Estimates for ideal, clean interfaces

Formula  Functional  Remark  Result
orthorhombic Y3TaO7 (010) covered by cubic yttrium dodecaboride (100)  ML-estimated r2SCAN+rVV10  this method failed a lab check: work of separation  separation work 1.51 J/m²
lithium (110) deposited on rhenium diboride (11−20)  ML-estimated r2SCAN+rVV10  this method has passed no lab check, and failed one on pairs that react  ideal work of separation (W_sep) 2.98 J/m²
cubic rubidium bromide (100) covered by orthorhombic dinickel silicide (101)  ML-estimated r2SCAN+rVV10  this method failed a lab check: work of separation  separation work 0.53 J/m²
monoclinic molybdenum dioxide (100) covered by face-centered cubic gold (100)  ML-estimated r2SCAN+rVV10  -  separation work 1.14 J/m²
γ-Ni (111) covered by tetragonal ditantalum silicide (112)  ML-estimated r2SCAN+rVV10  -  separation work 4.7 J/m²
orthorhombic tin tungstate (010) covered by tetragonal SrCu2O2 (100)  ML-estimated r2SCAN+rVV10  -  separation work 0.96 J/m²
Pm-3m LaCd(100) on Pm-3m HoTl(100)  ML-estimated r2SCAN+rVV10  -  separation work 2.48 J/m²
lead (111) deposited on Al-terminated Ta2AlC (0001)  ML-estimated r2SCAN+rVV10  this method has passed no lab check, and failed one on pairs that react  ideal work of separation (W_sep) 1.58 J/m²
P42/mnm TiO2(100) on I4/mmm PbF4(001)  ML-estimated r2SCAN+rVV10  -  separation work 0.72 J/m²
R-3c LaCuO3(10-14) on I4/mmm BaO2(001)  ML-estimated r2SCAN+rVV10  this method failed a lab check: work of separation  separation work 0.81 J/m²
antimony (0001) deposited on Al-terminated Nb2AlC (0001)  ML-estimated r2SCAN+rVV10  this method has passed no lab check, and failed one on pairs that react  ideal work of separation (W_sep) 1.12 J/m²
I4/mmm La2BiO2(101) on Im-3m Ta(110)  ML-estimated r2SCAN+rVV10  -  separation work 2.4 J/m²
cubic ZrRu (110) covered by cubic Pd3Sn (110)  ML-estimated r2SCAN+rVV10  -  separation work 3.73 J/m²
AgMg (110) deposited on Ti-terminated pentatitanium trisilicide (0001)  ML-estimated r2SCAN+rVV10  this method has passed no lab check, and failed one on pairs that react  ideal work of separation (W_sep) 2.34 J/m²
orthorhombic indium monosulfide (100) covered by cubic copper niobium selenide (110)  ML-estimated r2SCAN+rVV10  -  separation work 0.41 J/m²
orthorhombic calcium bromide (100) covered by tetragonal Nb3Si2 (100)  ML-estimated r2SCAN+rVV10  this method failed a lab check: work of separation  separation work 0.74 J/m²
orthorhombic lanthanum yttrium oxide (100) covered by cubic cobalt(II) oxide (100)  ML-estimated r2SCAN+rVV10  -  separation work 1.14 J/m²
Im-3m Cs(111) on Fm-3m Au(111)  ML-estimated r2SCAN+rVV10  -  separation work 1.19 J/m²
I41md TaAs(001) on P4/nmm WO3(001)  ML-estimated r2SCAN+rVV10  this method failed a lab check: work of separation  separation work 2.14 J/m²
tetragonal tin (100) covered by tetragonal PdHg (110)  ML-estimated r2SCAN+rVV10  -  separation work 1.59 J/m²
orthorhombic perovskite yttrium scandate (001) covered by tetragonal tin dioxide (100)  ML-estimated r2SCAN+rVV10  -  separation work 2.99 J/m²
cubic MgPd (111) covered by cubic PdCu3 (111)  ML-estimated r2SCAN+rVV10  -  separation work 2.9 J/m²
NaCl-type thorium monophosphide (100) covered by hexagonal chromium aluminum carbide (0001)  ML-estimated r2SCAN+rVV10  -  separation work 3.14 J/m²
orthorhombic RuGa2 (001) covered by orthorhombic distrontium silicide (010)  ML-estimated r2SCAN+rVV10  -  separation work 2.06 J/m²
niobium (110) deposited on Mo-terminated dimolybdenum boride (001)  ML-estimated r2SCAN+rVV10  this method has passed no lab check, and failed one on pairs that react  ideal work of separation (W_sep) 5.17 J/m²
hexagonal SrCuAs (10-12) covered by hexagonal molybdenum monocarbide (10-10)  ML-estimated r2SCAN+rVV10  this method failed a lab check: work of separation  separation work 2.26 J/m²
hexagonal niobium gallium carbide (0001) covered by tetragonal cobalt distannide (100)  ML-estimated r2SCAN+rVV10  -  separation work 3.06 J/m²
orthorhombic ZrGeTe4 (010) covered by cubic MgPd (111)  ML-estimated r2SCAN+rVV10  this method failed a lab check: work of separation  separation work 1.17 J/m²
L12 TmIn3 (100) covered by cubic zirconium nitride (100)  ML-estimated r2SCAN+rVV10  -  separation work 2.2 J/m²
tetragonal diplatinum silicide (100) covered by hexagonal magnesium (10-11)  ML-estimated r2SCAN+rVV10  -  separation work 2.83 J/m²
tetragonal zirconium dihydride (112) covered by cubic YbHg (100)  ML-estimated r2SCAN+rVV10  -  separation work 1.87 J/m²
Pm-3m FeNi3(111) on Fd-3m LaPt2(111)  ML-estimated r2SCAN+rVV10  -  separation work 3.15 J/m²